Values estimated by a neural network (not first-principles results).

* Pr9Al5Se21 in I-4m2: ML-r2SCAN electronic permittivity 7.4
* ordered Hf$_{0.75}$Zr$_{0.25}$S$_2$ in #166, U$_{\mathrm{Zr}}$ defect: ML-HSE06 (remark: further charges may be stable) transition level above valence band (+1/0) 0.1 eV
* I4/mmm NbPd$_3$(001)/Pnma LaAsTe(100) Schottky contact: ML-r2SCAN+rVV10 with HSE06 band edges (remark: this method failed a lab check) electron barrier 0.1 eV
* Al$_2$InSb$_4$Tl in #119, temperature: 300: ML-r2SCAN+rVV10 mean lattice thermal conductivity with one isotope of each element at 300 K by the Boltzmann equation in r2SCAN 6 W/(m K)
* CeRb$_3$S$_6$Y$_2$ in #12, T = 300 K: ML-r2SCAN+rVV10 isotopically pure lattice thermal conductivity 3 W/(m K)
* a-S$_{56}$Ge$_9$Sb$_7$Se$_{28}$: ML-r2SCAN with HSE06's shift (remark: a learned potential made the glass; this method failed a lab check) predicted Tauc gap 1.9 eV
* ZnO in F-43m, F on O's site, in the growth that favours it most: ML-r2SCAN with HSE06 band edges (remark: further charges may be stable) formation energy with Fermi level in mid gap -0.8 eV
* InP–In$_{0.8125}$Ga$_{0.1875}$As$_{0.625}$P$_{0.375}$ heterointerface, (110) orientation, at the in-plane lattice constant of AlAs$_{0.5}$Sb$_{0.5}$: ML-HSE06 + SOC (remark: this method failed a lab check) hole barrier from the first layer into the second -0.3 eV
* Sr2BNbO6 in P21/c: ML-r2SCAN hole mass 4 m_e
* ErAu on AlN(10-10): ML-r2SCAN with HSE06 band edges (remark: this method failed a lab check; 4f levels left out) electron barrier 2.5 eV
* Sr8Mn7O22 in Cmce: ML-r2SCAN+U hole mass 14 m_e
* (0001) LaNaTe$_2$ surface in #166, from the bulk band edges: ML-HSE06 ionization potential 4.1 eV
* P-3m1 MgCl$_2$(0001) on top of P4$_2$/mnm TiO$_2$(110): ML-r2SCAN+rVV10 with HSE06 band edges valence offset (film less substrate) -0.8 eV
* monolayer WSi$_2$N$_4$ on a Td-WTe$_2$ electrode: ML-r2SCAN+rVV10 unrelaxed work of separation 0.3 J/m²
* amorphous Al54Fe26Zr20 oxide: ML-r2SCAN+rVV10 (remark: a learned potential made the glass) formation energy -3.1 eV/atom
* CsMoO$_6$P in #70, Ba$_{\mathrm{Cs}}$ defect: ML-DD-RSH-CAM (remark: further charges may be stable) transition level above valence band (0/-1) 5.9 eV
* C$_{11}$H$_{12}$N$_4$ in #15: ML-r2SCAN+rVV10 (remark: without LO-TO splitting) highest zone-center phonon frequency 3286 cm⁻¹
* YMgCSe in P63mc: ML-r2SCAN bulk modulus 84 GPa
* Te in P3121, I on Te's site: ML-DD-RSH-CAM (remark: further charges may be stable) transition level above valence band (0/-1) 0.6 eV
* CaHf$_2$NiO$_7$ in #63: ML-r2SCAN predicted band gap 0.6 eV
* P4$_1$2$_1$2 SiO$_2$(100)/F-43m SiC(110) interface: ML-r2SCAN+rVV10 (remark: this method failed a lab check) work of separation 3.0 J/m²
* amorphous 81TiO$_2$-15MgO-4ZrO$_2$ (mol%): ML-r2SCAN+rVV10 (remark: a learned potential made the glass) density 3.9 g/cm³
* Zr$_3$Cu$_4$Si$_2$/6H-SiC(000-1) Schottky junction: ML-r2SCAN with HSE06 band edges (remark: this method failed a lab check) electron barrier 0.6 eV
* NbV2Si in R-3m: ML-r2SCAN predicted band gap 0.0 eV
* K(110) on NaTaO3(010) (orthorhombic perovskite structure): ML-r2SCAN+rVV10 with HSE06 band edges electron barrier -0.1 eV
* Bi$_6$La$_3$Pt$_4$Si$_2$Te in #160: ML-r2SCAN plasma frequency 2.8 eV
* monolayer SnO on a VSe$_2$ electrode: ML-r2SCAN+rVV10 with HSE06 band edges (remark: this method failed a lab check) electron barrier 2.8 eV
* NaSb$_4$Ti$_4$W$_{18}$ in #123: ML-r2SCAN shear modulus 66 GPa
* (114) GaGeNi$_4$ surface in #62: ML-r2SCAN work function 4.8 eV
* BaCuSe$_3$Y in #63: ML-r2SCAN shear modulus 27 GPa
* Mn$_3$PdPt$_{12}$ in #123: ML-r2SCAN plasma frequency 5.0 eV
* (111) Cr$_7$Ru surface in #225: ML-r2SCAN surface energy 2.6 J/m²